# Values estimated by a neural network for possibly hypothetical materials (not simulated directly)

Ba2MgAg3Ga4 [P-4m2] by ML-r2SCAN meta-GGA → electrical resistivity at 300 K 41 μΩ·cm